Approximate values from a learned model (not simulated directly).

Crystal & Method & Remark & Effective work function [eV] \\
\hline
HfO2 with a crystalline CdBa overlayer & ML-DFT (r2SCAN) & a learned potential made the glass; this method failed a lab check & 3.28 \\
ZrO2 with a crystalline Nb3PtN4 overlayer & ML-DFT (r2SCAN) & a learned potential made the glass; this method failed a lab check & 3.91 \\
Al2O3 with a crystalline W3Al overlayer, with 7 O/nm² at the interface & ML-DFT (r2SCAN) & a learned potential made the glass; this method failed a lab check & 4.55 \\
CaCu on amorphous HfO2 & ML-DFT (r2SCAN) & a learned potential made the glass; this method failed a lab check & 3.28 \\
HfO2 with a crystalline Y3TaC4 overlayer, with 4.5 O/nm² at the interface & ML-DFT (r2SCAN) & a learned potential made the glass; this method failed a lab check & 3.47 \\
ZrO2 with a crystalline Mo3WN4 overlayer & ML-DFT (r2SCAN) & a learned potential made the glass; this method failed a lab check & 3.99 \\
RuSi on amorphous HfSiO4 & ML-DFT (r2SCAN) & a learned potential made the glass; this method failed a lab check & 4.54 \\
HfO2 with a CoTl overlayer & ML-DFT (r2SCAN) & a learned potential made the glass; this method failed a lab check & 3.95 \\
Be3W on amorphous HfO2 with 2 O/nm² between them & ML-DFT (r2SCAN) & a learned potential made the glass; this method failed a lab check & 3.78 \\
HfO2 with an AuBe overlayer, with 4.5 O/nm² at the interface & ML-DFT (r2SCAN) & a learned potential made the glass; this method failed a lab check & 4.18 \\
ZrO2 with a TiLa overlayer & ML-DFT (r2SCAN) & a learned potential made the glass; this method failed a lab check & 3.58 \\
Al2O3 with a largely disordered Sr3Ir overlayer & ML-DFT (r2SCAN) & a learned potential made the glass; this method failed a lab check & 3.15 \\
Al2O3 with a La3Ti overlayer & ML-DFT (r2SCAN) & a learned potential made the glass; this method failed a lab check & 3.39 \\
La3Ir on amorphous Al2O3 with 7 O/nm² between them & ML-DFT (r2SCAN) & a learned potential made the glass; this method failed a lab check & 3.18 \\
PtRh on amorphous SiO2 & ML-DFT (r2SCAN) & a learned potential made the glass; this method failed a lab check & 4.90 \\
HfSiO4 with a W3Ga overlayer, with 7 O/nm² at the interface & ML-DFT (r2SCAN) & a learned potential made the glass; this method failed a lab check & 4.86 \\
HfO2 with a V3Pt overlayer & ML-DFT (r2SCAN) & a learned potential made the glass; this method failed a lab check & 3.96 \\
Hf3Sb on amorphous ZrO2 & ML-DFT (r2SCAN) & a learned potential made the glass; this method failed a lab check & 3.67 \\
ZrO2 with a crystalline Sb3N overlayer & ML-DFT (r2SCAN) & a learned potential made the glass; this method failed a lab check & 4.30 \\
HfO2 with a CaZn overlayer & ML-DFT (r2SCAN) & a learned potential made the glass; this method failed a lab check & 3.25 \\
ZrO2 with a crystalline HfTcN2 overlayer, with 4.5 O/nm² at the interface & ML-DFT (r2SCAN) & a learned potential made the glass; this method failed a lab check & 4.55 \\
Al2O3 with a CoIn overlayer & ML-DFT (r2SCAN) & a learned potential made the glass; this method failed a lab check & 4.07 \\
HfSiO4 with an AlCo overlayer & ML-DFT (r2SCAN) & a learned potential made the glass; this method failed a lab check & 4.08 \\
ZrO2 with a crystalline Pd3Zr overlayer & ML-DFT (r2SCAN) & a learned potential made the glass; this method failed a lab check & 4.03 \\